Estimated by a model fitted to DFT

O on C's site next to interstitial Cr in C [Fd-3m] was studied in ML-HSE06 hybrid DFT, where its pairing energy (neutral pair from neutral constituents, > 0 is attractive) equals 5.52 eV. Within surrogate r2SCAN meta-GGA, the Na–vacancy pair moving on the Ru sublattice in hcp Ru [P6$_{3}$/mmc] is found to have a migration barrier of 2.45 eV. A Se–Li defect pair (Se$_\text{O}$–Li$_\text{i}$) in rutile SnO$_{2}$ [P4$_{2}$/mnm] was studied in ML-predicted HSE06 hybrid DFT, where its pairing energy (p-type limit, E$_{F}$ = E$_{v}$, > 0 is attractive) equals -0.86 eV. Si interstitial migration in bixbyite Y$_{2}$O$_{3}$ [Ia$\bar{3}$] (q=-2) was studied in ML-predicted r2SCAN meta-GGA, where its migration barrier equals 1.52 eV. Within estimated HSE06 hybrid DFT, a Be–H defect pair (Be$_\text{i}$–H$_\text{i}$) in cubic GaP is found to have a pairing energy (E$_{F}$ = E$_{v}$ + E$_{g}$/2, > 0 is attractive) of 1.57 eV. A Ge–P defect pair (GeGa–PGa) in beta-Ga$_{2}$O$_{3}$ [C2/m] was studied in ML-HSE06 hybrid DFT, where its pairing energy (Ge$_\text{Ga}$[+] + P$_\text{Ga}$[0] → (Ge$_\text{Ga}$-P$_\text{Ga}$)[+], > 0 is attractive) equals 0.19 eV. A B–Ni defect pair (BSr–NiSr) in antiferrodistortive SrTiO$_{3}$ was studied in ML-predicted HSE06 hybrid DFT (remark: shallow levels aren't counted), where its (−/3−) transition level above the valence band equals 3.22 eV. An Au atom occupying a C lattice site neighboring a vanadium atom occupying a Si lattice site in 4H-SiC was studied in ML-HSE06 hybrid DFT, where its pairing energy (p-type limit, E$_{F}$ = E$_{v}$, > 0 is attractive) equals 0.68 eV. Within ML-estimated HSE06 hybrid DFT, a P–W defect pair (PHf–WHf) in monoclinic HfO$_{2}$ [P2$_{1}$/c] is found to have a pairing energy (neutral pair from neutral constituents, > 0 is attractive) of 0.4 eV. Cd on In's site next to interstitial Cu in bixbyite In2O3 [Ia-3] was studied in surrogate HSE06 hybrid DFT, where its pairing energy (Cd$_\text{In}$[−] + Cu$_\text{i}$[2+] → (Cd$_\text{In}$-Cu$_\text{i}$)[+], > 0 is attractive) equals 1.28 eV. Within ML-estimated r2SCAN meta-GGA, Co migration by the interstitial mechanism in Si [Fd-3m] (diamond-cubic, charge -1) is found to have a migration barrier of 0.35 eV. Ga migration by the interstitial mechanism in SiO2 [P3221] (α-quartz, charge +1) was studied in ML-predicted r2SCAN meta-GGA, where its migration barrier equals 0.45 eV. A Nb–Ti defect pair (NbSi–TiHf) in HfSiO$_{4}$ [I4$_{1}$/amd] was studied in estimated HSE06 hybrid DFT, where its pairing energy (neutral pair from neutral constituents, > 0 is attractive) equals 1.67 eV. Within estimated HSE06 hybrid DFT, a Fe–N defect pair (FeAl–NO) in corundum (Al$_{2}$O$_{3}$) (remark: shallow levels aren't counted) is found to have a (4+/3+) transition level above the valence band of 0.32 eV. O on N's site next to W on Ga's site in wurtzite GaN [P63mc] was studied in ML-predicted HSE06 hybrid DFT, where its pairing energy (O$_\text{N}$[+] + W$_\text{Ga}$[2+] → (O$_\text{N}$-W$_\text{Ga}$)[3+], > 0 is attractive) equals -1.25 eV. A P–W defect pair (PZr–WZr) in m-ZrO$_{2}$ was studied in ML-estimated HSE06 hybrid DFT, where its pairing energy (E$_{F}$ = E$_{v}$ + E$_{g}$/2, > 0 is attractive) equals 0.46 eV.